ML estimates for known or invented materials (not simulated directly)

RuCu6Fe (P-6m2) was studied in ML-DFT-r2SCAN, where its reflectance (650 nm) equals 66.1 %.
Within ML-r2SCAN+rVV10 with HSE06 band edges, Bi2TeO5(100) deposited on Sr3As4(110) is found to have a conduction offset (film less substrate) of -0.31 eV.
Within ML-r2SCAN+rVV10, Y6TlTe3F2 (C2/m) is found to have a reflectance (450 nm) of 30.5 %.
Within ML-r2SCAN+SOC, La3Te4I (Pnma) is found to have a valence spin splitting of 0.00 meV.